crystal	symmetry	system	functional	remark	result
TiNbO3N	Imm2	O vacancy, in the growth that favours it most	ML-r²SCAN with HSE06 band edges	further charges may be stable	midgap formation energy -0.50 eV
monoclinic Cu2SiTe3	Cc	P_Te, at the allowed chemical potentials that minimize its formation energy	ML-r²SCAN+rVV10 with HSE06 band edges	further charges may be stable	midgap formation energy 0.33 eV
Pb4Hf3TiO12	I4mm	Ti vacancy	an ML model of the study of a defect (r²SCAN, against HSE06's band edges)	further charges may be stable	energy of formation of the defect with the Fermi energy at the gap centre, in the growth limit that favours it 1.05 eV
Ba2CaBi2	Cmc21	C on Bi's site, in the growth that favours it most	ML-r²SCAN+rVV10 with HSE06 band edges	further charges may be stable	midgap formation energy 3.27 eV
orthorhombic PtTi9O20	Cmmm	V_O, at the allowed chemical potentials that minimize its formation energy	ML-r²SCAN with HSE06 band edges	further charges may be stable	midgap formation energy 1.23 eV
orthorhombic KMg2BiTe	Pnnm	H_i	an ML model of the study of a defect (r²SCAN, against HSE06's band edges)	further charges may be stable	energy of formation of the defect with the Fermi energy at the gap centre, in the growth limit that favours it 1.41 eV
rhombohedral InAlO3	R-3	In_Al, at the allowed chemical potentials that minimize its formation energy	ML-r²SCAN with HSE06 band edges	further charges may be stable	midgap formation energy 0.64 eV
monoclinic InCr5Se8	Cm	In_Se, at the allowed chemical potentials that minimize its formation energy	ML-r²SCAN with HSE06 band edges	further charges may be stable	midgap formation energy 2.00 eV
TaSbO5	Cc	Mg on Ta's site, in the growth that favours it most	ML-r²SCAN with HSE06 band edges	further charges may be stable	midgap formation energy 3.08 eV
orthorhombic K3NaSe2	Ibam	K_Se, at the allowed chemical potentials that minimize its formation energy	ML-r²SCAN with HSE06 band edges	further charges may be stable	midgap formation energy 0.40 eV
A-type dysprosia	-	C_O, at the allowed chemical potentials that minimize its formation energy	ML-r²SCAN with HSE06 band edges	further charges may be stable	midgap formation energy 2.79 eV
triclinic InRe4C14O14I3	P-1	H_i	an ML model of the study of a defect (r²SCAN+rVV10, against HSE06's band edges)	further charges may be stable	energy of formation of the defect with the Fermi energy at the gap centre, in the growth limit that favours it 1.60 eV
monoclinic calcium zinc phosphate (CaZn2(PO4)2)	P2_1/c	V_Ca, at the allowed chemical potentials that minimize its formation energy	ML-r²SCAN with HSE06 band edges	further charges may be stable	midgap formation energy 1.20 eV
monoclinic Cs2InBTe5	Pc	Be_B, at the allowed chemical potentials that minimize its formation energy	ML-r²SCAN with HSE06 band edges	further charges may be stable	midgap formation energy 0.19 eV
tetragonal KOsF8	P4/nmm	V_Os, at the allowed chemical potentials that minimize its formation energy	ML-r²SCAN with HSE06 band edges	further charges may be stable	midgap formation energy 6.31 eV
orthorhombic Sn3GeO8	Immm	H_i	an ML model of the study of a defect (r²SCAN, against HSE06's band edges)	further charges may be stable	energy of formation of the defect with the Fermi energy at the gap centre, in the growth limit that favours it -0.49 eV
monoclinic In2Se5	C2/m	Cd_In	an ML model of the study of a defect (r²SCAN+rVV10, against HSE06's band edges, with one trapped carrier's self-interaction removed)	further charges may be stable	energy of formation of the defect with the Fermi energy at the gap centre, in the growth limit that favours it 0.05 eV
SrLaTaO4F2	P-1	F vacancy, in the growth that favours it most	ML-r²SCAN with HSE06 band edges	further charges may be stable	midgap formation energy -0.73 eV
hexagonal yttrium trifluoride (YF3)	P6_3/m	Al_i, at the allowed chemical potentials that minimize its formation energy	ML-r²SCAN with HSE06 band edges	further charges may be stable	midgap formation energy -0.77 eV
cubic Rb2Sn2S3	I2_13	F_S, at the allowed chemical potentials that minimize its formation energy	ML-r²SCAN with HSE06 band edges	further charges may be stable	midgap formation energy 1.28 eV
kesterite Ag2ZnSnTe4	-	O_Te, at the allowed chemical potentials that minimize its formation energy	ML-r²SCAN+rVV10 with HSE06 band edges	further charges may be stable	midgap formation energy 1.60 eV
monoclinic Ag2HfI2Cl4	P2/c	S_Cl	an ML model of the study of a defect (r²SCAN+rVV10, against HSE06's band edges)	further charges may be stable	energy of formation of the defect with the Fermi energy at the gap centre, in the growth limit that favours it 0.40 eV
LaB3O6	C2/c	I on O's site, in the growth that favours it most	ML-r²SCAN with HSE06 band edges	further charges may be stable	midgap formation energy 3.54 eV
monoclinic MgCdO2	Cm	N_O, at the allowed chemical potentials that minimize its formation energy	ML-r²SCAN with HSE06 band edges	further charges may be stable	midgap formation energy 3.45 eV
monoclinic Cd2BeSe3	Cc	Cd_Be, at the allowed chemical potentials that minimize its formation energy	ML-r²SCAN+rVV10 with HSE06 band edges	further charges may be stable	midgap formation energy 0.07 eV
orthorhombic RbLuCuS3	Cmcm	V_Cu, at the allowed chemical potentials that minimize its formation energy	ML-r²SCAN+rVV10 with HSE06 band edges	further charges may be stable	midgap formation energy 0.74 eV
CdMn4S5	I4/m	Mn vacancy, in the growth that favours it most	ML-r²SCAN+rVV10 with HSE06 band edges	further charges may be stable	midgap formation energy -0.20 eV
monoclinic BiScS3	P2_1/m	Sn_Bi, at the allowed chemical potentials that minimize its formation energy	ML-r²SCAN+rVV10 with HSE06 band edges	further charges may be stable	midgap formation energy 0.37 eV
RhP3	Im-3	interstitial H, in the growth that favours it most	ML-r²SCAN with HSE06 band edges	further charges may be stable	midgap formation energy 1.60 eV
cubic indium(III) arsenide (InAs)	F-43m	substitutional vanadium on the In site, at the allowed chemical potentials that minimize its formation energy	ML-r²SCAN+rVV10 with HSE06 band edges	further charges may be stable	midgap formation energy 1.22 eV
Cu3PSe3S	Cm	Hf on Cu's site, in the growth that favours it most	ML-r²SCAN with HSE06 band edges	further charges may be stable	midgap formation energy 3.51 eV
YAlN2	Pmc21	interstitial N, in the growth that favours it most	ML-r²SCAN with HSE06 band edges	further charges may be stable	midgap formation energy 1.96 eV